Rough figures, taken from calculations and perturbed at random

- monoclinic HfO2, nearest-neighbour pair of W at a site normally held by Hf and substitutional Sr on the Hf site: approximate HSE06 location of ε(-1/-2) above the valence band edge 3.97 eV